Surrogate-model predictions

Q: What does ML-r2SCAN+rVV10 give for monoclinic bismuth vanadate (11-1) with a B2 HoRh (110) overlayer (remark: this method failed a lab check: work of separation)?
A: The work of separation is 2.5 J/m².

Q: What does ML-r2SCAN+rVV10 give for hexagonal Ru2B3 (10-10) with a tetragonal PdHg (111) overlayer?
A: The work of separation is 2.9 J/m².

Task: estimate the ML-r2SCAN+rVV10 result for I41/amd YSi2(101) on P-3m1 CaI2(0001) (remark: this method failed a lab check: work of separation).
Answer: work of separation 0.4 J/m²

Q: What does ML-r2SCAN+rVV10 give for P63/mmc Nb2AlC(0001) on P42/mnm TiO2(101) (remark: this method failed a lab check: work of separation)?
A: The work of separation is 3.1 J/m².

Task: estimate the ML-r2SCAN+rVV10 result for cubic Li2AgSb (110) with a cubic LaPt2 (110) overlayer (remark: this method failed a lab check: work of separation).
Answer: work of separation 1.8 J/m²

Q: What does ML-r2SCAN+rVV10 give for hexagonal magnesium (0001) with an orthorhombic CaTi2O4 (021) overlayer?
A: The work of separation is 2.1 J/m².

Task: estimate the ML-r2SCAN+rVV10 result for hexagonal molybdenum disulfide (0001) with a cubic SrTl (111) overlayer (remark: this method failed a lab check: work of separation).
Answer: work of separation 1.1 J/m²

Task: estimate the ML-r2SCAN+rVV10 result for CuAu(101) on SiO2(101) (α-cristobalite structure) (remark: this method failed a lab check: a work of adhesion's change between two substrates).
Answer: work of separation 0.4 J/m²

Task: estimate the ML-r2SCAN+rVV10 result for hexagonal lanthanum bromide (11-20) with a MAX-phase Ti2AlN (10-10) overlayer (remark: this method failed a lab check: work of separation).
Answer: work of separation 0.5 J/m²

Task: estimate the ML-r2SCAN+rVV10 result for pyrite-type copper disulfide (110) with a tetragonal tin (100) overlayer.
Answer: work of separation 0.9 J/m²

Task: estimate the ML-r2SCAN+rVV10 result for trigonal tantalum hemicarbide (0001) with a hexagonal holmium (0001) overlayer.
Answer: work of separation 3.6 J/m²

Q: What does ML-r2SCAN+rVV10 give for orthorhombic Fe3Al2Si4 (010) with a tetragonal Nb5Te4 (100) overlayer?
A: The work of separation is 2.2 J/m².

Q: What does ML-r2SCAN+rVV10 give for bcc chromium (111) with a tetragonal tantalum dioxide (110) overlayer?
A: The work of separation is 2.7 J/m².

Task: estimate the ML-r2SCAN+rVV10 result for cubic potassium bromide (110) with a fcc silver (110) overlayer (remark: this method failed a lab check: work of separation).
Answer: work of separation 0.4 J/m²

Task: estimate the ML-r2SCAN+rVV10 result for rhombohedral chromium germanium telluride (0001) with a cubic YPd3 (111) overlayer (remark: this method failed a lab check: work of separation).
Answer: work of separation 1.3 J/m²

Task: estimate the ML-r2SCAN+rVV10 result for orthorhombic Nb3B4 (001) with a tetragonal tantalum arsenide (101) overlayer.
Answer: work of separation 3.7 J/m²

Task: estimate the ML-r2SCAN+rVV10 result for I4/mmm NbPd3(001) on Fm-3m HoS(100).
Answer: work of separation 2.9 J/m²

Task: estimate the ML-r2SCAN+rVV10 result for Fm-3m SrSe(100) on Pnma MgB4(101).
Answer: work of separation 1.1 J/m²

Q: What does ML-r2SCAN+rVV10 give for C2/m CuAl(11-2) on P-6m2 MoC(10-10)?
A: The work of separation is 3.2 J/m².

Q: What does ML-r2SCAN+rVV10 give for bcc sodium (100) with a monoclinic cobalt monogermanide (110) overlayer?
A: The work of separation is 1.5 J/m².

Task: estimate the ML-r2SCAN+rVV10 result for tetragonal strontium tungstate (001) with a monoclinic Y2MoO6 (100) overlayer.
Answer: work of separation 1.2 J/m²

Task: estimate the ML-r2SCAN+rVV10 result for monoclinic zinc pyrovanadate (110) with an orthorhombic RuGa2 (010) overlayer.
Answer: work of separation 1 J/m²

Task: estimate the ML-r2SCAN+rVV10 result for tetragonal zinc cyanamide (110) with a γ′-Cu3Al (100) overlayer (remark: this method failed a lab check: work of separation).
Answer: work of separation 0.8 J/m²

Task: estimate the ML-r2SCAN+rVV10 result for cubic strontium zirconate (100) with a rhombohedral PdCoO2 (0001) overlayer (remark: this method failed a lab check: work of separation).
Answer: work of separation 2.4 J/m²